Machine-learning estimates, not calculations

estimated HSE06 hybrid DFT gives F on P's site next to S on P's site in zinc-blende GaP in F-43m a binding energy ((F_P-S_P)⁺¹ formed from F_P⁰ + S_P⁺¹, positive if bound) of 0.57 eV.
ML-estimated HSE06 hybrid DFT gives the Mg–Ca complex (MgSr–CaSr) in antiferrodistortive TiSrO3 a binding energy (Fermi level at the host's own trapped hole's level, positive if bound) of -0.11 eV.
estimated HSE06 hybrid DFT gives a complex of a vanadium interstitial defect and substitutional Ga on the C site in 4H-SiC a binding energy ((Ga_C-vanadium_i)⁺² formed from Ga_C⁰ + vanadium_i⁺², positive if bound) of 1.82 eV.
estimated HSE06 hybrid DFT gives the Lu–Ga complex (LuGe–GaGe) in zinc-blende SiGe (ordered alloy phase) a binding energy ((Ga_Ge-Lu_Ge)⁻² formed from Ga_Ge⁻¹ + Lu_Ge⁻¹, positive if bound) of -0.27 eV.
estimated HSE06 hybrid DFT gives the Fe–C complex (FeIn–CO) in bixbyite In2O3 a binding energy ((C_O-Fe_In)⁺³ formed from C_O⁺⁴ + Fe_In⁻¹, positive if bound) of 2.53 eV.
ML-HSE06 hybrid DFT gives the Cu–P complex (Cu_i–P_O) in A-type La2O3 a binding energy ((P_O-Cu_i)⁺⁶ formed from P_O⁺⁵ + Cu_i⁺¹, positive if bound) of 0.02 eV.
ML-HSE06 hybrid DFT gives the S–Mo complex (SO–MoGa) in beta-Ga2O3 a binding energy ((Mo_Ga-S_O)⁺³ formed from Mo_Ga⁺³ + S_O⁰, positive if bound) of -0.1 eV.
ML-HSE06 hybrid DFT predicts that the Zn–La complex (ZnCu–LaCu) in Cu2O (copper oxide) in Pn-3m has a binding energy ((La_Cu-Zn_Cu)⁺² formed from La_Cu⁺¹ + Zn_Cu⁺¹, positive if bound) of 0 eV.